A fitted model's guesses for possibly hypothetical materials (not first-principles results).

According to ML-r²SCAN with HSE06 band edges, O vacancy in BaTi2O5 (Cmce) (in the growth that favours it most) (remark: further charges may be stable) has a defect formation enthalpy with the Fermi energy at midgap of -2.3 eV.
According to ML-r²SCAN+rVV10 with HSE06 band edges, interstitial H in GeS2 (Fdd2) (in the growth that favours it most) (remark: further charges may be stable) has a defect formation enthalpy with the Fermi energy at midgap of 1.2 eV.
At the ML-r²SCAN+rVV10 with HSE06 band edges level, interstitial Mg in CdTe (cadmium(II) telluride) (F-43m, No. 216) (at the defect's most favorable μ limit) (remark: further charges may be stable) shows a defect formation enthalpy with the Fermi energy at midgap of 0.8 eV.
According to ML-r²SCAN with HSE06 band edges, a Zr-for-Sr substitution in CaIrO6Sr2 (P21/c, No. 14) (at the defect's most favorable μ limit) (remark: further charges may be stable) has a defect formation enthalpy with the Fermi energy at midgap of 1.3 eV.
According to an ML model of the study of a defect (r²SCAN, against HSE06's band edges), interstitial Cu in FeMgO3 (R-3, No. 148) (remark: further charges may be stable) has an energy of formation of the defect with the Fermi energy at the gap centre, in the growth limit that favours it of 1.6 eV.
According to ML-r²SCAN+rVV10 with HSE06 band edges, a Cd monovacancy in Cd4S5Sr (R3m, No. 160) (at the defect's most favorable μ limit) (remark: further charges may be stable) has a defect formation enthalpy with the Fermi energy at midgap of 1.9 eV.
According to ML-r²SCAN with HSE06 band edges, an Y-for-Al substitution in MnAlGe (manganese aluminum germanide) (I4mm, No. 107) (at the defect's most favorable μ limit) (remark: further charges may be stable) has a defect formation enthalpy with the Fermi energy at midgap of 2.7 eV.
At the ML-r²SCAN with HSE06 band edges level, Nb on Sn's site in Ca2SnO4 (Pbam) (in the growth that favours it most) (remark: further charges may be stable) shows a defect formation enthalpy with the Fermi energy at midgap of -0.1 eV.
At the ML-r²SCAN+rVV10 with HSE06 band edges level, a Te monovacancy in Cd4MgTe5 (R3m, No. 160) (at the defect's most favorable μ limit) (remark: further charges may be stable) shows a defect formation enthalpy with the Fermi energy at midgap of 1.7 eV.
At the ML-r²SCAN with HSE06 band edges level, interstitial H in GeSi (F-43m, No. 216) (at the defect's most favorable μ limit) (remark: further charges may be stable) shows a defect formation enthalpy with the Fermi energy at midgap of 2.2 eV.
According to ML-r²SCAN with HSE06 band edges, interstitial C in GeO2 (Pbcn) (in the growth that favours it most) (remark: further charges may be stable) has a defect formation enthalpy with the Fermi energy at midgap of 3.6 eV.
At the ML-r²SCAN+rVV10 with HSE06 band edges level, a Be monovacancy in BeCdTe2 (I-42d, No. 122) (at the defect's most favorable μ limit) (remark: further charges may be stable) shows a defect formation enthalpy with the Fermi energy at midgap of 0.0 eV.
At the ML-r²SCAN+rVV10 with HSE06 band edges level, Br on O's site in Ba8Zr5W2O24 (Cmmm) (in the growth that favours it most) (remark: further charges may be stable) shows a defect formation enthalpy with the Fermi energy at midgap of 1.0 eV.
At the ML-r²SCAN with HSE06 band edges level, a Hf-for-Lu substitution in perovskite lanthanum lutetium oxide (at the defect's most favorable μ limit) (remark: further charges may be stable) shows a defect formation enthalpy with the Fermi energy at midgap of -1.3 eV.
According to an ML model of the study of a defect (r²SCAN, against HSE06's band edges), an Al-for-Si substitution in As3SbSi2Zn2 (C2, No. 5) (remark: further charges may be stable) has an energy of formation of the defect with the Fermi energy at the gap centre, in the growth limit that favours it of -0.1 eV.
According to ML-r²SCAN with HSE06 band edges, an O-for-F substitution in Ag2F6Li (C2/c, No. 15) (at the defect's most favorable μ limit) (remark: further charges may be stable) has a defect formation enthalpy with the Fermi energy at midgap of 1.9 eV.
At the ML-r²SCAN with HSE06 band edges level, a Pb antisite on the F site in CsF6H3Pb (C2/m, No. 12) (at the defect's most favorable μ limit) (remark: further charges may be stable) shows a defect formation enthalpy with the Fermi energy at midgap of 3.0 eV.
According to ML-r²SCAN with HSE06 band edges, a P-for-S substitution in CuNbS3 (Pnma, No. 62) (at the defect's most favorable μ limit) (remark: further charges may be stable) has a defect formation enthalpy with the Fermi energy at midgap of 1.7 eV.
According to ML-r²SCAN with HSE06 band edges, a Nd-for-Sc substitution in Sc2O3 (scandium sesquioxide) (Ia-3, No. 206) (at the defect's most favorable μ limit) (remark: further charges may be stable) has a defect formation enthalpy with the Fermi energy at midgap of 1.0 eV.
According to ML-r²SCAN with HSE06 band edges, an Al-for-Zr substitution in O8TiZr3 (I-42m, No. 121) (at the defect's most favorable μ limit) (remark: further charges may be stable) has a defect formation enthalpy with the Fermi energy at midgap of 0.5 eV.
At the ML-r²SCAN with HSE06 band edges level, Si vacancy in Sc3AgSiS7 (P63) (in the growth that favours it most) (remark: further charges may be stable) shows a defect formation enthalpy with the Fermi energy at midgap of 2.3 eV.
At the ML model of the study of a defect (r²SCAN, against HSE06's band edges, with one trapped carrier's self-interaction removed) level, a Sn-for-Ta substitution in Li4Nb3O12Ta (R3, No. 146) (remark: further charges may be stable) shows an energy of formation of the defect with the Fermi energy at the gap centre, in the growth limit that favours it of 0.6 eV.
At the ML-r²SCAN with HSE06 band edges level, a Zn monovacancy in CdP4Zn (Cc, No. 9) (at the defect's most favorable μ limit) (remark: further charges may be stable) shows a defect formation enthalpy with the Fermi energy at midgap of 1.4 eV.
At the ML-r²SCAN with HSE06 band edges level, an Y-for-Ti substitution in α-bismuth tetratitanate (at the defect's most favorable μ limit) (remark: further charges may be stable) shows a defect formation enthalpy with the Fermi energy at midgap of 1.3 eV.
According to ML-r²SCAN+rVV10 with HSE06 band edges, Te on S's site in MoTeS (P63mc) (in the growth that favours it most) (remark: further charges may be stable) has a defect formation enthalpy with the Fermi energy at midgap of 0.0 eV.
According to ML-r²SCAN with HSE06 band edges, a Cl-for-O substitution in FMoO4Tm (C2/m, No. 12) (at the defect's most favorable μ limit) (remark: further charges may be stable) has a defect formation enthalpy with the Fermi energy at midgap of 1.0 eV.
At the ML model of the study of a defect (r²SCAN, against HSE06's band edges) level, interstitial Cl in Mg2O3Zn (P-3m1, No. 164) (remark: further charges may be stable) shows an energy of formation of the defect with the Fermi energy at the gap centre, in the growth limit that favours it of 7.6 eV.
According to ML-r²SCAN with HSE06 band edges, Al vacancy in LiMgAlSe3 (P21) (in the growth that favours it most) (remark: further charges may be stable) has a defect formation enthalpy with the Fermi energy at midgap of 2.2 eV.
According to an ML model of the study of a defect (r²SCAN, against HSE06's band edges), a Co-for-Ge substitution in GeHf3O8 (C222, No. 21) (remark: further charges may be stable) has an energy of formation of the defect with the Fermi energy at the gap centre, in the growth limit that favours it of 0.5 eV.
According to ML-r²SCAN+rVV10 with HSE06 band edges, a Zn antisite on the Mg site in CdMgSe4Zn2 (I-42m, No. 121) (at the defect's most favorable μ limit) (remark: further charges may be stable) has a defect formation enthalpy with the Fermi energy at midgap of 0.0 eV.
According to ML-r²SCAN with HSE06 band edges, a B-for-Si substitution in Fe4O7S3Si2 (I41/amd, No. 141) (at the defect's most favorable μ limit) (remark: further charges may be stable) has a defect formation enthalpy with the Fermi energy at midgap of 1.2 eV.
At the ML-r²SCAN with HSE06 band edges level, O vacancy in Ca4Co2Ge4IrO16 (C2/c) (in the growth that favours it most) (remark: further charges may be stable) shows a defect formation enthalpy with the Fermi energy at midgap of 1.5 eV.